bilayer of NbOsSe4; ML-r²SCAN+rVV10 (remark: this method failed a lab check); work of adhesion (Wad): 0.366 J/m²
crystalline Hf3W on amorphous HfO2; ML-DFT-r2SCAN (remark: a learned potential made the glass; this method failed a lab check); metal gate effective work function: 3.56 eV
La3AlVS7 (P63), at 300 K; ML-DFT-r2SCAN; phonon thermal conductivity of the isotopically pure crystal: 2.19 W m-1 K-1
Zn15Tb2Li2(0001) surface (R-3m); ML-RPBE; RPBE ΔE_ads(*H): -0.18 eV
Zr (P6_3/mmc), single silicon impurity atom; ML-DFT-r2SCAN; E_sol relative to the pure solute element: -0.98 eV
bilayer of VSiTe3; ML-r²SCAN+rVV10 (remark: this method failed a lab check); work of adhesion (Wad): 0.290 J/m²
P4/mmm FeNi(001) on Cmcm AgCuS(010); ML-r²SCAN+rVV10 with HSE06 band edges (remark: this method failed a lab check); Schottky barrier Φn: 0.43 eV
Hf6Rb2O13 (C2/m); ML-DFT-r2SCAN; electronic contribution to the dielectric constant from r2SCAN: 3.73